# Estimates from a network trained on simulations for real and hypothetical materials (not simulated directly)

When O-site Cl (Cl(O)) in InBO3 [R-3c] is calculated with ML-r2SCAN with HSE06 band edges (remark: further charges may be stable), the (1+/0) donor level above the valence band is 4.51 eV.